Source of all values: a machine-learned model estimating the named method's output, not calculations or measurements. Some random noise has been added.

The entry for substitutional Se on the Si site as a nearest neighbour of one Ru atom in place of a host Si atom in SiGe, ordered as zinc blende (the real alloy is random) records the surrogate HSE06 defect binding energy (pair and separate parts all uncharged, positive means bound) as 1.4 eV.
According to surrogate HSE06, the binding energy (drop in energy from two distant neutral defects to one neutral pair) for one Cu atom in place of a host Si atom paired with a single Ti interstitial at nearest-neighbour distance in Si (Fd-3m) equals about 2.4 eV.
Density functional theory with surrogate HSE06 puts the binding energy (energy released when two neutral defects form a neutral pair) for the nearest-neighbour pair of the Pt_i defect and interstitial Na in germanium at about 0.98 eV.
The neutral binding energy (referenced to the two isolated neutral defects, positive if pairing is favoured) for Ge with the Li_i defect sitting right next to Re at a site normally held by Ge, according to surrogate HSE06, is about 1.2 eV.
For reference, the surrogate HSE06 defect-pair binding energy for SiGe, ordered as zinc blende (the real alloy is random) with W at a site normally held by Ge sitting right next to Se occupying one Ge site (remark: all defects neutral) is about 1.7 eV.
Going by surrogate HSE06, the neutral binding energy (referenced to the two isolated neutral defects, positive if pairing is favoured) for the nearest-neighbour pair of the Sr_Ge substitutional defect and the Cr interstitial in Ge (Fd-3m) should be 2.4 eV.
Within the surrogate HSE06 approximation, the total binding energy for a vacancy whose nearest neighbours include two As and two C in Ge (remark: all defects neutral) takes the value 3.6 eV.
Surrogate HSE06 | N substituting for Ge and an extra O atom between lattice sites on neighbouring sites in Ge (Fd-3m) | neutral complex binding energy | 1.23 eV
Applied to the Pd-on-Ge substitution and a single Ru interstitial in adjacent positions in the germanium lattice, surrogate HSE06 gives the association energy (energy released on pairing, with all species neutral) as 1.8 eV.
Question: For a dopant-vacancy complex of composition SiTeV in germanium, what is the vacancy-dopant cluster binding energy (amount by which the neutral cluster lies below all its isolated neutral parts) in surrogate HSE06? Answer: 2.3 eV.
With the surrogate HSE06 functional, the defect-pair binding energy (all species neutral, positive for attraction) for one Co atom in an interstitial position with B at a site normally held by Ge as its nearest neighbour in SiGe, ordered as zinc blende (the real alloy is random) works out to 1.4 eV.
For Mn substituting for Si next to B at a site normally held by Ge in SiGe (F-43m), we find the surrogate HSE06 binding energy (separated minus paired, all defects neutral) to be 0.07 eV.
At the surrogate HSE06 level, the complex binding energy (sum of the two neutral formation energies minus that of the neutral pair) for B at an interstitial site as a nearest neighbour of one Mn atom in an interstitial position in germanium is about 2.22 eV.
Result for S occupying one Si site directly beside F substituting for Si in silicon (remark: all defects neutral), surrogate HSE06 level, defect-pair binding energy: 2.4 eV.
The neutral-pair binding energy (positive when the pair is more stable than its separate neutral parts) for the Sc_i defect in the first coordination shell of Sb at a site normally held by Ge in SiGe, ordered as zinc blende (the real alloy is random), according to surrogate HSE06, is 0.8 eV.
